Formula  Functional  Remark  Result
crystalline PdZn on amorphous ZrO2  ML-r²SCAN  a learned potential made the glass; this method failed a lab check  effective work function 4.31 eV
non-crystalline lanthanum aluminum hafnium oxynitride (Al/(La+Al+Hf) = 0.29, Hf/(La+Al+Hf) = 0.27, N/(N+O) = 0.14)  ML-r2SCAN with HSE06's shift  a learned potential made the glass; this method failed a lab check  estimated Tauc gap 4.18 eV